ML estimates (not first-principles results).

amorphous La2O3-HfO2 (43.8 mol% HfO2, balance La2O3) by ML-r²SCAN+rVV10 (remark: a learned potential made the glass) → formation energy per atom (E_form) -3.73 eV/atom
amorphous In0.74Sn0.26O1.63 by ML-r²SCAN+rVV10 (remark: a learned potential made the glass) → formation energy per atom (E_form) -1.77 eV/atom
amorphous Fe53Sr47 oxide by ML-r²SCAN+rVV10 (remark: a learned potential made the glass) → formation energy per atom (E_form) -2.57 eV/atom
amorphous La2O3-HfO2-Al2O3 (34.1 mol% La2O3 and 17.4 mol% Al2O3, balance HfO2) by ML-r²SCAN+rVV10 (remark: a learned potential made the glass) → formation energy per atom (E_form) -3.65 eV/atom